Formula  Symmetry  Theory  Real part of the complex refractive index at 589 nm
La2O2(CO3)  Cmcm, orthorhombic  ML-r2SCAN shifted to the HSE06 gap  1.89